ML estimates for possibly hypothetical materials.

We ran ML-r²SCAN+rVV10 on Nb$_{2}$O$_{5}$ (110) with a Ti (0001) overlayer (remark: this method failed a lab check) and found that its work of separation W$_{sep}$ is 3.9 J/m².